ML-r²SCAN+rVV10 predicts that Y₈CO₃S₃ (space group R3̄m, rhombohedral) has a Young's modulus of 173 GPa.
ML-r²SCAN + spin-orbit coupling gives KClF (space group I4/mmm) a spin-splitting coefficient α for conduction electrons of 0.0000 eV Å.
ML-r²SCAN + spin-orbit coupling gives KLiThTe₃ (potassium lithium thorium telluride) (space group Cmcm, orthorhombic) a SOC-induced conduction-band spin splitting of 0.0 meV.
ML-r2SCAN predicts that Tl₂N₂H₂TeCl₄ (space group Pba2, orthorhombic) has an effective e33 along the optimum direction of 0.42 C/m².
ML-r2SCAN predicts that Na₅NbO₅ (sodium niobium oxide) (space group C2/c, monoclinic) has an average volume per atom of 13.9 Å3/atom.
ML-r²SCAN+rVV10 gives NiTeSe₄ (space group C2/m, monoclinic) an imaginary part of the interband dielectric function at 1.5 eV of 23.2.
ML-r2SCAN predicts that LaMg3Ga2 (space group C2/m) has a volume-normalised absorption cross-section of a small spherical particle in water over 700–1350 nm of 4.25 μm²/μm³.
ML-r²SCAN+rVV10 and r²SCAN gives Cu₂GePoS₂ (space group Imm2, orthorhombic) a hole effective mass including the polaron correction of 0.42 m_e.
ML-r2SCAN gives intermetallic Zr₂Co₃Sn (space group P6₃/mmc, hexagonal) a minimum Drude plasma frequency over polarization directions of 1.94 eV.
ML-r²SCAN+U predicts that CaNiO(AsO₄) (space group P2₁2₁2₁, orthorhombic) has a bulk modulus of 85 GPa.
ML-r²SCAN0 gives CaHf₇Mo₄O₂₁ (calcium hafnium molybdenum oxide) (space group Fm3̄m, cubic) a μ_0M_s of 0.013 T.
ML-r2SCAN predicts that In₄Sb (indium antimonide) (space group P4̄2₁c, tetragonal) has an average volume per atom of 28.3 Å3/atom.
ML-r2SCAN gives intermetallic RhPd₄ (space group I4/m, tetragonal) a Debye temperature TD of 329 K.
ML-HSE06 predicts that LuSrIrSiO₆ (space group F4̄3m, cubic) has an energy advantage of parallel spin alignment over the best alternative arrangement of -6 meV per magnetic atom.
ML-r²SCAN + spin-orbit coupling gives Nb₂Te₉ (niobium telluride) (space group P1̄, triclinic) a spin-splitting coefficient α for conduction electrons of 0.0000 eV Å.
ML-r2SCAN predicts that intermetallic CaBe₁₃ (space group Fm3̄c, cubic) has a specific heat at constant volume at 298 K of 1.27 J/(g K).
ML-r²SCAN+U gives Ce₁₁GeO₂₄ (space group P1, triclinic) an electron density-of-states effective mass of 34 m_e.
ML-r2SCAN gives Sr₄LiYGe₂S₁₀ (space group P3m1, trigonal) a vibrational free energy at 298 K of -14 meV per atom.
ML-r2SCAN gives intermetallic V₃Mg (space group Pm3̄n, cubic) a μ_0M_s of 0.004 T.
ML-r²SCAN+rVV10 gives Sc₃Bi₅Te₇ (scandium bismuth telluride) (space group Pmma, orthorhombic) a Fermi velocity vF (rms) of 6.46 ×10⁵ m/s.
ML-r2SCAN gives Y₂WC₂ (yttrium tungsten carbide) (space group P4/nmm, tetragonal) a crystal density of 7.80 g/cc.
ML-r2SCAN gives Ga₂HfO₄F₂ (space group Pnma, orthorhombic) a universal elastic anisotropy (AU) of 0.32.
ML-r2SCAN predicts that Sc₂Ni₂GeSi (space group P6̄m2, hexagonal) has a second-order elastic constant C12 of 102 GPa.
ML-r²SCAN+U gives Sc2CrVS6 (space group R3) a spacing of the two lowest conduction bands in the spin channel of the CBM of 0.45 eV.